Rough figures, taken from calculations and perturbed at random

Task: estimate the approximate HSE06 result for an extra, interstitial hydrogen atom beside sulfur at a carbon site in 4H-SiC.
Answer: pair binding energy for a Fermi level at the conduction band's bottom 0.57 eV

Q: What does approximate HSE06 give for substitutional P on the Si sublattice paired with a H atom at an interstitial site in orthorhombic Si2N2O (remark: some electrons of P_Si–H_i(-4) may be the host's own; P_Si–H_i(-4) may not be converged; the host may rearrange around P_Si–H_i(-4); some electrons of P_Si(-3) may be the host's own)?
A: The binding energy (positive if they attract) (Fermi level at the conduction band's bottom) is -0.05 eV.

Q: What does approximate HSE06 give for Fe in place of one Ga atom beside Cd in place of one Ga atom in wurtzite GaN?
A: The transition level above valence band (0/-1) is 0.8 eV.

Task: estimate the approximate HSE06 result for Bi on Si's site next to Bi on Si's site in silicon.
Answer: binding energy (positive if they attract) (between neutral defects) -0.57 eV

Q: What does approximate HSE06 give for an extra O atom between lattice sites directly beside Si on the Y sublattice in cubic Y2O3 (space group Ia-3)?
A: The ε(-1/-3) referenced to the valence band edge is 5.45 eV.

Task: estimate the approximate HSE06 result for the nearest-neighbour configuration of one C atom in place of a host O atom and Ca substituting for Hf in monoclinic HfO2 (remark: the host may rearrange around C_O–Ca_Hf(+4); the host may rearrange around C_O(+6); C_O(+6) may not be converged).
Answer: fixed-charge binding energy (q = +4) 3.27 eV

Task: estimate the approximate HSE06 result for Ca on Al's site next to Y on Al's site in α-Al2O3.
Answer: E_C − ε(0/-1) 6.78 eV

Task: estimate the approximate HSE06 result for an O vacancy in quartz-type GeO2.
Answer: transition level above valence band (+2/0) 2.35 eV

Task: estimate the approximate HSE06 result for the Zn_Cu-Zn_Cu pair in Cu2O (space group Pn-3m).
Answer: binding energy in the neutral charge state 0.55 eV

Q: What does approximate HSE06 give for the nearest-neighbour configuration of the H interstitial and Ti occupying one Hf site in HfSiO4 (space group I41/amd)?
A: The complex binding energy with E_F at the valence band's top is -0.14 eV.

Q: What does approximate HSE06 give for a single Al atom replacing Si immediately neighbouring the Mg_Si substitutional defect in β-Si3N4 (space group P63/m)?
A: The fixed-charge binding energy (q = -3) is -1.38 eV.

Task: estimate the approximate r2SCAN result for the +1 state of interstitial Br atoms in La2O3 (space group P-3m1) (hexagonal).
Answer: migration barrier (within the (0 0 1) plane) 2.38 eV